| formula | space group | system | theory | remark | result |
|---|---|---|---|---|---|
| thallium(0001)/X2 oxyorthosilicate-type yttrium orthosilicate (−111) interface | - | - | ML-r²SCAN+rVV10 with HSE06 band edges | - | electron barrier 2.73 eV |
| Al4As2I3Br3 | I-4 | - | ML-PBE0 | - | energy of formation -0.82 eV per atom |
| CrBeTlS3 | Cmcm | Li on the Be site (LiBe), in the growth that favours it most | ML-r²SCAN+rVV10 with HSE06 band edges | further charges may be stable | formation energy with Fermi level in mid gap 0.05 eV |
| Ru4Pd4Ti3Hf3(3 1 1) surface | Fm-3m | - | ML-DFT (r2SCAN) | - | work function 3.91 eV |
| TaBa2Li3N4 | F-43m | - | ML-DFT (r2SCAN) | - | bulk modulus 74 GPa |
| Pm-3m RuAl(110) on R-3m LaSb5O12(10-14) | - | - | ML-r²SCAN+rVV10 with HSE06 band edges | this method failed a lab check | electron barrier 1.50 eV |
| Ir | Fm-3m | dilute-limit Cu incorporation | ML-DFT (r2SCAN) | - | heat of solution from its element 0.48 eV |
| a-Ta–Ti–Pb–O (15.53 at.% Ta, 14.6 at.% Ti, 0.93 at.% Pb and 68.94 at.% O) | - | - | ML-r²SCAN with HSE06's shift | a learned potential made the glass; this method failed a lab check | predicted Tauc gap 4.20 eV |